Approximate values from a learned model for possibly hypothetical materials

When Pb8Zr6TaVO24 in R3 is calculated with ML-r2SCAN, the predicted Eg is 0.97 eV.